MnCaSiO$_5$ (space group C2/c) by ML-HSE06 => ε$_{inf}$ 4.4
PtGeS (space group P213), (100) surface by ML-r2SCAN => E$_{ads}$(H) from r2SCAN -0.4 eV
germanium(IV) oxide (space group Pbcn), N$_\text{i}$, in the growth that favours it most by ML-r²SCAN with HSE06 band edges (remark: further charges may be stable) => midgap formation energy 6.8 eV
I4/m Nb5Se4(110) on P63mc BeO(10-10) by ML-r²SCAN+rVV10 with HSE06 band edges (remark: this method failed a lab check) => n-SBH 4.7 eV
hexagonal Mg(0001)/cubic LiBr(100) Schottky contact by ML-r²SCAN+rVV10 with HSE06 band edges (remark: this method failed a lab check) => n-SBH 2.7 eV
Pd(001) on Al-ended LiAlO2(101) (γ-LiAlO2 structure) by ML-r²SCAN+rVV10 with HSE06 band edges => n-SBH 3.7 eV
In0.5Al0.5P/GaAs0.8125P0.1875 on Si0.375Ge0.625(001) by ML-HSE06 + spin-orbit coupling (remark: this method failed a lab check) => conduction band offset ΔE$_c$ (positive if lower in the first layer) 0.1 eV
Ag$_2$Fe$_3$ (0001) (space group R$\bar{3}$m) by ML-r2SCAN => vacuum work function 4.2 eV
ScRbO$_2$ (space group P2$_1$) by ML-r2SCAN => effective mass (holes) 6 m_0
KNbO3/NaTaO3 on NdScO3(001) by an ML model of a dielectric-dependent hybrid + spin-orbit coupling (remark: this method failed a lab check) => valence band offset ΔE$_v$ (positive if lower in the second layer) 0.2 eV
Cd$_2$Na$_{14}$S$_9$ (space group P$\bar{3}$) by ML-r2SCAN => m$_e$* 0.3 m_0
Pd$_{12}$Mn$_3$Y (space group P4/mmm) by ML-r2SCAN => formation enthalpy -0.5 eV atom⁻¹
Hf4CoSi7Ru3 (space group P-3m1) by ML-r2SCAN => K$_0$ 187 GPa
NiLa$_4$CsO$_8$ (010) (space group Pc), from the bulk band edges by ML-HSE06 => ionization potential (IP) 4.5 eV
Li$_4$H$_7$C$_4$O$_2$F (space group P2$_1$2$_1$2$_1$) by ML-r²SCAN+rVV10 => effective mass (holes) 11 m_0
ZrSiF$_6$ (space group R$\bar{3}$), single Si ↔ Zr site swap, charge: 0 by ML-r²SCAN+U => formation energy of a close antisite pair 2.4 eV